Estimates for ideal, clean interfaces

1. fcc Pt(111) on top of cubic Rb2Te(111): ML-r2SCAN+rVV10 (remark: this method failed a lab check: work of separation) work of separation 0.98 J/m²
2. cubic AlAs(110) on top of tetragonal MgSiAs2(101): ML-r2SCAN+rVV10 work of separation 0.96 J/m²
3. fcc Ni(110) on top of tetragonal BaMoO4(101): ML-r2SCAN+rVV10 (remark: this method failed a lab check: work of separation) work of separation 0.86 J/m²
4. hexagonal HfB2(0001) on top of cubic TaIr3(111): ML-r2SCAN+rVV10 work of separation 6.02 J/m²
5. tetragonal AgGaSe2(101) on top of half-Heusler NbFeSb(110): ML-r2SCAN+rVV10 work of separation 1.66 J/m²
6. P63/mmc Er(10-10) on Pm-3m TbHg(100): ML-r2SCAN+rVV10 work of separation 2.55 J/m²
7. rhombohedral Ge4As2Te7(0001) on top of rhombohedral ScCl3(0001): ML-r2SCAN+rVV10 work of separation 0.19 J/m²
8. cubic CoSi(110) on top of antiperovskite Ti3InN(100): ML-r2SCAN+rVV10 work of separation 3.32 J/m²